Surrogate-model predictions

Within ML-predicted r²SCAN+rVV10, Li2AgSb (110) [F-43m] covered by LaZn (111) [Pm-3m] (remark: this method failed a lab check: work of separation) is found to have a work of separation of 1.43 J/m². Within ML-predicted r²SCAN+rVV10, ZrN (100) [Fm-3m] covered by Cu2GeTe3 (010) [Imm2] is found to have a work of separation of 1.03 J/m². I-4 Zr3Te(110) on Pnma NaMgF3(010) was studied in ML-predicted r²SCAN+rVV10 (remark: this method failed a lab check: work of separation), where its work of separation equals 1.04 J/m². Fm-3m Co(111) on Im-3m Na(111) was studied in ML-predicted r²SCAN+rVV10, where its work of separation equals 1.5 J/m². Within ML-predicted r²SCAN+rVV10, Rh2S3 (001) [Pbcn] covered by HoRh (110) [Pm-3m] (remark: this method failed a lab check: work of separation) is found to have a work of separation of 2.99 J/m². Within ML-predicted r²SCAN+rVV10, SnWO4 (010) [Pnna] covered by Ru4Si3 (010) [Pnma] (remark: this method failed a lab check: work of separation) is found to have a work of separation of 1.03 J/m². Within ML-predicted r²SCAN+rVV10, P42/mnm CoGa3(001) on Fm-3m NaI(100) (remark: this method failed a lab check: work of separation) is found to have a work of separation of 0.59 J/m². Rb2TeCl6 (111) [Fm-3m] covered by Bi2Se3 (0001) [R-3m] was studied in ML-predicted r²SCAN+rVV10, where its work of separation equals 0.22 J/m². K (110)/wurtzite-type AlN (10−10) was studied in ML-predicted r²SCAN+rVV10 (remark: this method failed its lab check), where its work of separation equals 0.83 J/m². Within ML-predicted r²SCAN+rVV10, MoTe2 (0001) [P6_3/mmc] covered by Ge2As2Te5 (0001) [P-3m1] is found to have a work of separation of 0.27 J/m². Within ML-predicted r²SCAN+rVV10, Ga2O3 (01-12) [R-3c] covered by GdScO3 (110) [Pnma] is found to have a work of separation of 2.2 J/m². SrNb4O6 (001) [P4/mmm] covered by Ni3Sn4 (001) [C2/m] was studied in ML-predicted r²SCAN+rVV10, where its work of separation equals 1.12 J/m².